Learned estimates of DFT results for known or invented materials

We ran ML-r2SCAN on LiBH₃ [#12] and found that its bulk modulus is 30.0 GPa.

When Mg on Y's site in YAgTe2 [P-421m] is calculated with ML-r2SCAN+rVV10 with HSE06 band edges (remark: further charges may be stable), the transition level above valence band (0/-1) is 0.01 eV.

We ran ML-r2SCAN on amorphous SiO2/HfO2 with an oxide layer of 75% Tl and 25% Sr (remark: a learned potential made the glass; this method failed a lab check; the HfO2 is largely crystalline) and found that its threshold shift is -1.179 V.

When La₀.₉₆B₀.₀₄O₀.₄₀₉N₀.₇₂₇ glass is calculated with ML-r2SCAN (remark: a learned potential made the glass), the static dielectric constant is 28.5.